Surrogate-model predictions

{"compound": "C2/m TaAs2(20-1) on Fm-3m Na2Se(110)", "method": "ML-r2SCAN+rVV10", "remark": "this method failed a lab check: work of separation", "interfacial work of separation [J m-2]": 0.7}
{"compound": "Pm-3m LaPd3(100) on Im-3m Ta(110)", "method": "ML-r2SCAN+rVV10", "interfacial work of separation [J m-2]": 4.7}
{"compound": "P42/mnm MnF2(100) on P42/mnm MgTa2O6(101)", "method": "ML-r2SCAN+rVV10", "interfacial work of separation [J m-2]": 1.3}
{"compound": "P6422 TaSi2(10-10) on R-3m KLaTe2(10-14)", "method": "ML-r2SCAN+rVV10", "remark": "this method failed a lab check: work of separation", "interfacial work of separation [J m-2]": 1.2}